Neural-network predictions for possibly hypothetical materials (not simulated directly):

Crystal  Symmetry  System  Theory  E_vac − E_VBM [eV]
FeCaF5(101) surface  P21/c, No. 14  from the bulk band edges  ML-r2SCAN+U  8.62